Properties predicted by machine learning for known or invented materials.

| compound | symmetry | theory | shear modulus [GPa] |
|---|---|---|---|
| AuOs₄B₄ | C2/m | ML-PBEsol | 124 |
| InZnPt₆ | P4/mmm | ML-r2SCAN | 69 |
| CoLiSiO₄ | P4₁22 | ML-r2SCAN+U | 127 |
| PdMo₃Zn₆Sr₅O₂₁ | P1̄ | ML-r2SCAN | 46.3 |